Surrogate-model predictions

| Crystal | Theory | Remark | Work of separation [J/m²] |
|---|---|---|---|
| P-6m2 MoP(0001) on R-3 MgTiO3(01-12) | ML-predicted r²SCAN+rVV10 | this method failed a lab check: work of separation | 2.3 |
| PtGe₂(110) covered by FeB(110) | ML-predicted r²SCAN+rVV10 | - | 1.9 |
| AlN(101̄0) covered by BaCu₂Se₂(001) | ML-predicted r²SCAN+rVV10 | - | 1.5 |
| MgCl₂(0001) covered by Y₄C₅(010) | ML-predicted r²SCAN+rVV10 | this method failed a lab check: work of separation | 0.4 |
| KNiF₃(100) covered by BaNbO₃(100) | ML-predicted r²SCAN+rVV10 | this method failed a lab check: work of separation | 2.2 |
| PbO(100) covered by CuAu₃(111) | ML-predicted r²SCAN+rVV10 | this method failed a lab check: work of separation | 0.6 |
| CuAlS₂(103) covered by Ir₃Si(101) | ML-predicted r²SCAN+rVV10 | this method failed a lab check: work of separation | 2.1 |
| TiP₂S₆(100) covered by CaTiO₃(010) | ML-predicted r²SCAN+rVV10 | - | 0.4 |